CoSbTe [Pmn2₁] | ML-r2SCAN | shear modulus G: 70 GPa
Sr₂ScZn₄Sn₃ [P-4m2] | ML-r2SCAN | incompressibility: 54 GPa
amorphous Si74Mg18Ta8 oxide | ML-r2SCAN (remark: a learned potential made the glass) | per-atom formation energy: -2.90 eV/atom
Mg₂Al₂CuAg₄Au₃ [P2₁/m], (0 0 1)-oriented surface | ML-r2SCAN | specific surface energy: 0.94 J/m^2
Hf₅Sn₃/Si(110) Schottky junction, with segregated Zn | ML-r2SCAN | interface energy per unit area: 0.28 J/m^2
Cs₃TeSe [P-3m1], (20-21)-oriented surface, from the bulk band edges | ML-r2SCAN+rVV10 | IP: 2.79 eV
Zr₃NbMn₈ [Cm] | ML-r2SCAN | intraband plasma frequency: 1.67 eV
NiCo7Se8 [F-43m], Co vacancy, in the growth that favours it most | ML-r2SCAN with HSE06 band edges (remark: further charges may be stable) | ΔHf (EF = E_VBM + Eg/2): 0.56 eV
zirconium [P6₃/mmc], dilute Cu dopant | ML-r2SCAN | solution enthalpy referenced to the pure solute element: 0.58 eV
Sr9Ca3La16Y16 [Immm] | ML-r2SCAN | intraband plasma frequency: 1.34 eV
GeTiOxNy glass (Ge:Ti = 81:19, O:N = 61:39) | an ML model of a learned potential | density ρ: 3.98 g/cm3
YCuMo₂O₈ [P-1], (1 0 0)-oriented surface | ML-r2SCAN | IP: 5.55 eV